# Learned estimates of DFT results for materials that may not exist (not simulated directly)

| Formula | Functional | Remark | Result |
|---|---|---|---|
| a-Si₀.₉₅Al₀.₀₅O₁.₀₉₃N₀.₅₈₈ | ML-DFT-r2SCAN | a learned potential made the glass | formation energy -2.2 eV/atom |
| a-As₂₉Se₇₁ | an ML model of a learned potential | - | density 4.2 g/cm³ |